These calculated values have been blurred a little, so none is exact.

In the case of migration of the As_C–V_C pair in C (Fd-3m, diamond-cubic, -1 charge state) (remark: r2SCAN's barrier changed by -0.77 eV from the smaller supercell to the larger, so it may not be converged in the cell's size), the maximum saddle-point energy of jumps in which the solute moves from approximate r²SCAN is about 8.70 eV.
The approximate HSE06 prediction for the maximum saddle-point energy of jumps in which the solute moves of migration of the B_Si–V_Si pair in SiC (P6_3mc, 4H, -2 charge state, unpaired electrons: 3) is 3.53 eV.
Within the approximate r²SCAN approximation, the maximum saddle-point energy of jumps in which the solute moves for migration of the F_N–V_N pair in ZrN (Fm-3m, rock-salt) takes the value about 0.98 eV.
As for migration of the Mg_Al–V_Al pair in AlAs (-4 charge state) (remark: The guest and the vacancy have formal charges of one sign, so they may repel, and be kept together only by the definition; In r2SCAN a form with the empty site further from the guest, or the host further rearranged, lies up to 0.3 eV below the lowest compact form; The r2SCAN search in 216 sites also met a path whose top is at only about 1.5 eV), the maximum saddle-point energy of jumps in which the solute moves with approximate r²SCAN comes out at 1.16 eV.
Estimated maximum saddle-point energy of jumps in which the solute moves for migration of the C_N–V_N pair in AlN (neutral) (approximate HSE06): about 4.05 eV.
The approximate HSE06 data give the maximum saddle-point energy of jumps in which the solute moves for Sc migration by the vacancy mechanism in ZnO (P63mc, wurtzite, on Zn's site, paired with a vacancy of Zn, charge -1) as 0.7 eV.
System: migration of the Fe_In–V_In pair in In2O3 (Ia-3, bixbyite, -3 charge state, unpaired electrons: 5); functional: approximate r²SCAN; maximum saddle-point energy of jumps in which the solute moves: 1.73 eV.
With the approximate r²SCAN functional, the maximum saddle-point energy of jumps in which the solute moves for migration of the F_O–V_O pair in In2O3 (Ia-3, bixbyite, +3 charge state) (remark: The guest and the vacancy have formal charges of one sign, so they may repel, and be kept together only by the definition) works out to 1.2 eV.
Estimated maximum saddle-point energy of jumps in which the solute moves for migration of the Fe_Al–V_Al pair in Al2O3 (C2/m, θ-phase, -3 charge state, unpaired electrons: 5) (approximate HSE06): about 2.04 eV.
At the approximate r²SCAN level, the maximum saddle-point energy of jumps in which the solute moves for migration of the Zn_Au–V_Au pair in Au is 0.42 eV.
The approximate r²SCAN functional places the maximum saddle-point energy of jumps in which the solute moves for migration of the Mg_Ga–V_Ga pair in Ga2O3 (C2/m, β-phase, -4 charge state) (remark: The guest and the vacancy have formal charges of one sign, so they may repel, and be kept together only by the definition) at 1.8 eV.
With the approximate r²SCAN functional, the maximum saddle-point energy of jumps in which the solute moves for migration of the Sn_Ti–V_Ti pair in Ti (P6_3/mmc, hcp) works out to 0.40 eV.
We consider Cl migration by the vacancy mechanism in SrTiO3 (I4/mcm, tetragonal, on O's site, paired with a vacancy of O, charge +3) (remark: The guest and the vacancy have formal charges of one sign, so they may repel, and be kept together only by the definition), for which the approximate r²SCAN maximum saddle-point energy of jumps in which the solute moves is 0.62 eV.
Property: maximum saddle-point energy of jumps in which the solute moves; system: migration of the Ge_Ga–V_Ga pair in GaP (-2 charge state); approximate r²SCAN value: 2.12 eV.
This section concerns migration of the C_O–V_O pair in Y2O3 (Ia-3, bixbyite, -2 charge state) (remark: At the highest saddle the closed shell isn't the lowest electronic state), whose maximum saddle-point energy of jumps in which the solute moves in approximate r²SCAN is about 1.93 eV.
Next is migration of the B_Al–V_Al pair in AlN (-3 charge state), where approximate r²SCAN puts the maximum saddle-point energy of jumps in which the solute moves at 1.58 eV.
